an ML model of a dielectric-dependent hybrid + SOC gives the KNbO3–Ba0.5Sr0.5Hf0.75Ti0.25O3 heterointerface on Ca0.5Pb0.5HfO3(001) (remark: this method failed a lab check) a band offset VBM(first layer) − VBM(second layer) of 0.4 eV.

an ML model of a dielectric-dependent hybrid + SOC predicts that β-Al0.25In0.5Ga1.25O3/β-In0.5Ga1.5O3 on β-Ga2O3(001) (remark: this method failed a lab check) has a band offset VBM(first layer) − VBM(second layer) of 0.1 eV.

an ML model of a dielectric-dependent hybrid + SOC gives the β-AlxIn1−xGaO3 (x = 0.75)–β-(AlxIn1−x)2O3 (x = 0.75) heterointerface on β-Ga2O3(001) (remark: this method failed a lab check) a band offset VBM(first layer) − VBM(second layer) of 0.2 eV.

an ML model of a dielectric-dependent hybrid + SOC gives NaSbO3/NaNb0.75Sb0.25O3 on SrTiO3(001) (remark: this method failed a lab check) a band offset VBM(first layer) − VBM(second layer) of -0.5 eV.

an ML model of a dielectric-dependent hybrid + SOC gives the BaxSr1−xHfO3 (x = 0.5)–LaScO3 heterointerface on SrHfO3(001) (remark: this method failed a lab check) a band offset VBM(first layer) − VBM(second layer) of -0.5 eV.

an ML model of a dielectric-dependent hybrid + SOC gives the LaGaxSc1−xO3 (x = 0.5)–BaTiO3 heterointerface on Ca0.5Pb0.5SnO3(001) (remark: this method failed a lab check) a band offset VBM(first layer) − VBM(second layer) of -0.3 eV.

an ML model of a dielectric-dependent hybrid + SOC predicts that the SrxCa1−xSnO3 (x = 0.5)–Ba0.5Ca0.5Hf0.25Sn0.75O3 heterointerface on BaTiO3(001) (remark: this method failed a lab check) has a band offset VBM(first layer) − VBM(second layer) of 0.0 eV.

an ML model of a dielectric-dependent hybrid + SOC predicts that the NaxAg1−xTaO3 (x = 0.5)–LaAlO3 heterointerface on K0.5Ag0.5Ta0.75Sb0.25O3(001) (remark: this method failed a lab check) has a band offset VBM(first layer) − VBM(second layer) of 0.4 eV.

an ML model of a dielectric-dependent hybrid + SOC predicts that the La0.5Bi0.5Al0.5Sc0.5O3–SrxCa1−xSnO3 (x = 0.5) heterointerface on NdGaO3(001) (remark: this method failed a lab check) has a band offset VBM(first layer) − VBM(second layer) of 1.5 eV.

an ML model of a dielectric-dependent hybrid + SOC predicts that the β-Al1.5In0.25Ga0.25O3–β-Al0.5In0.25Ga1.25O3 heterointerface on β-Ga2O3(010) (remark: this method failed a lab check) has a band offset VBM(first layer) − VBM(second layer) of -0.3 eV.

an ML model of a dielectric-dependent hybrid + SOC gives the KxAg1−xTaO3 (x = 0.5)–SrSnO3 heterointerface on SrTiO3(001) (remark: this method failed a lab check) a band offset VBM(first layer) − VBM(second layer) of 0.9 eV.

an ML model of a dielectric-dependent hybrid + SOC predicts that the β-(AlxGa1−x)2O3 (x = 0.25)–β-AlxIn1−xGaO3 (x = 0.75) heterointerface on β-Ga2O3(010) (remark: this method failed a lab check) has a band offset VBM(first layer) − VBM(second layer) of 0.1 eV.

an ML model of a dielectric-dependent hybrid + SOC predicts that the BaxPb1−xTiO3 (x = 0.5)–BiInO3 heterointerface on KTaO3(001) (remark: this method failed a lab check) has a band offset VBM(first layer) − VBM(second layer) of 0.0 eV.

an ML model of a dielectric-dependent hybrid + SOC gives PbHfO3/KNbO3 on KTaO3(001) (remark: this method failed a lab check) a band offset VBM(first layer) − VBM(second layer) of 0.7 eV.

an ML model of a dielectric-dependent hybrid + SOC gives the β-(AlxGa1−x)2O3 (x = 0.125)–β-AlxIn1−xGaO3 (x = 0.5) heterointerface on β-Al1.5Ga0.5O3(−201) (remark: this method failed a lab check) a band offset VBM(first layer) − VBM(second layer) of -0.5 eV.

an ML model of a dielectric-dependent hybrid + SOC gives the LaAlxY1−xO3 (x = 0.75)–NaTaO3 heterointerface on SrTiO3(001) (remark: this method failed a lab check) a band offset VBM(first layer) − VBM(second layer) of 0.2 eV.

an ML model of a dielectric-dependent hybrid + SOC predicts that the Ba0.5Pb0.5Hf0.5Ti0.5O3–BaSnO3 heterointerface on LaInO3(001) (remark: this method failed a lab check) has a band offset VBM(first layer) − VBM(second layer) of 1.0 eV.

an ML model of a dielectric-dependent hybrid + SOC gives KTa0.25Sb0.75O3/LaScO3 on LSAT(001) (remark: this method failed a lab check) a band offset VBM(first layer) − VBM(second layer) of -0.9 eV.

an ML model of a dielectric-dependent hybrid + SOC predicts that the SrSnxTi1−xO3 (x = 0.25)–BaxSr1−xGeO3 (x = 0.5) heterointerface on NaTaO3(001) (remark: this method failed a lab check) has a band offset VBM(first layer) − VBM(second layer) of -0.3 eV.

an ML model of a dielectric-dependent hybrid + SOC predicts that the LaAlxY1−xO3 (x = 0.25)–LaAlxSc1−xO3 (x = 0.25) heterointerface on LaSc0.25In0.75O3(001) (remark: this method failed a lab check) has a band offset VBM(first layer) − VBM(second layer) of -0.1 eV.

an ML model of a dielectric-dependent hybrid + SOC gives the SrZrO3–KNbO3 heterointerface on SrTiO3(001) (remark: this method failed a lab check) a band offset VBM(first layer) − VBM(second layer) of -0.3 eV.

an ML model of a dielectric-dependent hybrid + SOC predicts that the BaTixGe1−xO3 (x = 0.5)–BaxSr1−xTiO3 (x = 0.5) heterointerface on GdScO3(001) (remark: this method failed a lab check) has a band offset VBM(first layer) − VBM(second layer) of -0.2 eV.

an ML model of a dielectric-dependent hybrid + SOC predicts that the LaInO3–LaScxIn1−xO3 (x = 0.5) heterointerface on Ba0.5Pb0.5SnO3(001) (remark: this method failed a lab check) has a band offset VBM(first layer) − VBM(second layer) of 0.1 eV.

an ML model of a dielectric-dependent hybrid + SOC gives SrTiO3/AgTaO3 on PbSn0.5Ti0.5O3(001) (remark: this method failed a lab check) a band offset VBM(first layer) − VBM(second layer) of -0.2 eV.

an ML model of a dielectric-dependent hybrid + SOC gives the β-(InxGa1−x)2O3 (x = 0.125)–β-(AlxGa1−x)2O3 (x = 0.625) heterointerface on β-Ga2O3(001) (remark: this method failed a lab check) a band offset VBM(first layer) − VBM(second layer) of 0.2 eV.

an ML model of a dielectric-dependent hybrid + SOC predicts that the PbZrO3–AgTaO3 heterointerface on LaSc0.75In0.25O3(001) (remark: this method failed a lab check) has a band offset VBM(first layer) − VBM(second layer) of 0.2 eV.

an ML model of a dielectric-dependent hybrid + SOC gives the KNbO3–BaTixGe1−xO3 (x = 0.25) heterointerface on PbSnO3(001) (remark: this method failed a lab check) a band offset VBM(first layer) − VBM(second layer) of 0.0 eV.

an ML model of a dielectric-dependent hybrid + SOC predicts that CaHfO3/BiScO3 on SrSnO3(001) (remark: this method failed a lab check) has a band offset VBM(first layer) − VBM(second layer) of -1.2 eV.

an ML model of a dielectric-dependent hybrid + SOC gives the β-AlInxGa1−xO3 (x = 0.25)–β-Ga2O3 heterointerface on β-In0.25Ga1.75O3(010) (remark: this method failed a lab check) a band offset VBM(first layer) − VBM(second layer) of -0.1 eV.

an ML model of a dielectric-dependent hybrid + SOC gives the La0.5Bi0.5Al0.75Sc0.25O3–SrZrO3 heterointerface on CaHfO3(001) (remark: this method failed a lab check) a band offset VBM(first layer) − VBM(second layer) of 0.7 eV.

an ML model of a dielectric-dependent hybrid + SOC gives the SrTiO3–NaTaxSb1−xO3 (x = 0.25) heterointerface on NdGaO3(001) (remark: this method failed a lab check) a band offset VBM(first layer) − VBM(second layer) of 1.0 eV.

an ML model of a dielectric-dependent hybrid + SOC predicts that BaHf0.75Sn0.25O3/Ba0.5Pb0.5SnO3 on KTaO3(001) (remark: this method failed a lab check) has a band offset VBM(first layer) − VBM(second layer) of -0.5 eV.